Estimates, from a fitted model

For each compound: ML-estimated C_33 [GPa]; ML-estimated room-temperature thermal conductivity [W/(m K)]; ML-estimated ΔH_f [eV per atom]; ML-estimated modulus of compression [gigapascals]
HoCo2B2Ru (I4/mmm, #139) = 330, 20.3, -0.51, 214
Zr0.405Hf0.405S2 = 58, 3.74, -1.70, 41.8
Al<sub>3</sub>Sn = 110, 89, 0.00, 65
K3LiS2O8 = 67, 1.36, -2.13, 33.3
InCrTeS<sub>6</sub> = 52, 1.26, -0.46, 33.8
erbium orthoniobate = 300, 2.92, -3.46, 180
ZrAl<sub>2</sub>Ge<sub>2</sub> = 180, 25.1, -0.48, 96
hexagonal Sr<sub>0.02</sub>Ba<sub>0.98</sub> (P6<sub>3</sub>/mmc) = 14, 12.7, -0.02, 9.3
SmInV<sub>2</sub>O<sub>8</sub> = 230, 4.46, -2.68, 111
LuMn<sub>2</sub>B<sub>2</sub>C = 310, 12.2, -0.51, 168